Output of a DFT surrogate for known or invented materials (not first-principles results)

compound; method; remark; hole barrier from the first layer into the second [eV]
SiGe (Ge content 40.625%)–Ge heterointerface, strained to In0.555Ga0.445As (001); ML-HSE06+SOC; this method failed a lab check; -0.30
Hg0.5625Zn0.4375S0.5Se0.5/Hg0.5Zn0.5S on ZnSe(001); ML-HSE06+SOC; this method failed a lab check; 0.39
AlGaN (Al content 62.5%)–ZnO heterointerface, strained to Cd0.125Zn0.875O (10−10); ML-HSE06+SOC; this method failed a lab check; -0.24
InGaSb (In content 75%)–In0.4375Ga0.5625As0.5625P0.4375 heterointerface, strained to InP (001); ML-HSE06+SOC; this method failed a lab check; 1.15
In0.375Ga0.625As0.1875P0.8125/In0.375Al0.5Ga0.125As on GaAs(001); ML-HSE06+SOC; this method failed a lab check; -0.21
ZnSSe (Se content 75%)–ZnMgSe (Zn content 75%) heterointerface, strained to GaAs (110); ML-HSE06+SOC; this method failed a lab check; 0.06
AlAs–GaAsP (P content 62.5%) heterointerface, strained to Al0.5Ga0.5P (001); ML-HSE06+SOC; this method failed a lab check; -0.20
Si0.0625Ge0.9375/In0.125Al0.25Ga0.625P on Al0.5Ga0.5P(001); ML-HSE06+SOC; this method failed a lab check; 1.34
InAsP (P content 6.25%)–In0.5Al0.5P0.5Sb0.5 heterointerface, strained to InAs0.1875P0.8125 (001); ML-HSE06+SOC; this method failed a lab check; -0.01
In0.1875Ga0.8125As0.125Sb0.875–Al0.3125Ga0.6875As0.25Sb0.75 heterointerface, strained to InP (110); ML-HSE06+SOC; this method failed a lab check; 0.34
In0.1875Al0.75Ga0.0625As–ZnSSe (Se content 62.5%) heterointerface, strained to AlAs0.125P0.875 (001); ML-HSE06+SOC; this method failed a lab check; 0.93
In0.75Ga0.25As0.1875P0.8125/AlAs on InP(001); ML-HSE06+SOC; this method failed a lab check; 0.09
InGaAs (In content 31.25%)–AlGaAs (Al content 6.25%) heterointerface, strained to ZnSe (001); ML-HSE06+SOC; this method failed a lab check; 0.17
In0.1875Al0.8125As0.5625Sb0.4375–In0.125Al0.8125Ga0.0625As heterointerface, strained to GaAs (001); ML-HSE06+SOC; this method failed a lab check; 0.73
GaAs/In0.0625Al0.1875Ga0.75As on InP(110); ML-HSE06+SOC; this method failed a lab check; 0.12
GaAsSb (Sb content 50%)–In0.375Al0.375Ga0.25As heterointerface, strained to InP (001); ML-HSE06+SOC; this method failed a lab check; 0.55
In0.3125Ga0.6875N/Cd0.25Zn0.75O on CdO(10−10); ML-HSE06+SOC; this method failed a lab check; 0.15
InGaP (In content 75%)–MgS heterointerface, strained to GaAs (001); ML-HSE06+SOC; this method failed a lab check; 2.16
GaAsSb (Sb content 62.5%)–InAlAs (In content 6.25%) heterointerface, strained to GaAs (001); ML-HSE06+SOC; this method failed a lab check; 1.33
In0.3125Ga0.6875As0.5P0.5–MgSe heterointerface, strained to GaAs (001); ML-HSE06+SOC; this method failed a lab check; 1.58
In0.9375Al0.0625As0.5P0.5–InP heterointerface, strained to InP (001); ML-HSE06+SOC; this method failed a lab check; 0.27
ZnCdS (Zn content 31.25%)–AlAsSb (Sb content 37.5%) heterointerface, strained to GaAs (001); ML-HSE06+SOC; this method failed a lab check; -1.72
GaSb–InAlSb (In content 68.75%) heterointerface, strained to GaSb (110); ML-HSE06+SOC; this method failed a lab check; -0.13
AlGaN (Al content 43.75%)–ZnO heterointerface, strained to ZnO (10−10); ML-HSE06+SOC; this method failed a lab check; -0.23